ML-r2SCAN+rVV10 with HSE06 band edges gives copper(100)/ML lead iodide (remark: this method failed a lab check) an n-type barrier height of -0.16 eV.
ML-r2SCAN predicts that a dilute Ta solute in Ag [P63/mmc] has a solution energy E_sol (elemental solute reference) of 2.20 eV.